Machine-learning estimates, not calculations

1. P-3m1 Sc2C(01-11) on P-3m1 MgI2(01-11): ML-predicted r2SCAN+rVV10 (remark: this method failed a lab check: work of separation) work of separation 0.7 J/m2
2. AlSb (110)/AgScO₂ (011̄2) junction: ML-predicted r2SCAN+rVV10 work of separation 0.6 J/m2
3. CuTe (001)/ZnF₂ (110) junction: ML-predicted r2SCAN+rVV10 (remark: this method failed a lab check: work of separation) work of separation 0.3 J/m2
4. TbAs (100)/Cu₂ZnGeS₄ (001) junction: ML-predicted r2SCAN+rVV10 (remark: this method failed a lab check: work of separation) work of separation 0.9 J/m2
5. P63/mmc Ta2AlC(0001) on Fm-3m CoSi2(111): ML-predicted r2SCAN+rVV10 work of separation 4.5 J/m2
6. Tc (101̄0)/KLaS₂ (101̄4) junction: ML-predicted r2SCAN+rVV10 (remark: this method failed a lab check: work of separation) work of separation 1.6 J/m2
7. La (001) in contact with zircon-type ZrSiO₄ (101): ML-predicted r2SCAN+rVV10 (remark: this method failed a lab check: a work of adhesion's change between two substrates) work of separation 1.9 J/m2
8. CoO (100)/Ag₃PO₄ (100) junction: ML-predicted r2SCAN+rVV10 work of separation 1.2 J/m2
9. MgAu (111)/Tl (0001) junction: ML-predicted r2SCAN+rVV10 work of separation 1.3 J/m2
10. Ti₅Te₄ (100)/PtIn₂ (110) junction: ML-predicted r2SCAN+rVV10 work of separation 0.7 J/m2
11. PbS (111)/Cs₂TeCl₆ (110) junction: ML-predicted r2SCAN+rVV10 work of separation 0.2 J/m2
12. RuAl (110)/BiInO₃ (010) junction: ML-predicted r2SCAN+rVV10 (remark: this method failed a lab check: work of separation) work of separation 2.2 J/m2